crystal, space group, functional, bulk over shear modulus
Bi3Sc2LuS6O3, "P-1, #2", ML-r²SCAN, 1.99